Machine-learning estimates, not calculations

{"formula": "film of InP (110) on CuGaS2 (101)", "xc": "surrogate r2SCAN+rVV10", "work of separation [J m⁻²]": 0.91}
{"formula": "film of CdCN2 (11-20) on InN (10-10)", "xc": "surrogate r2SCAN+rVV10", "work of separation [J m⁻²]": 1.63}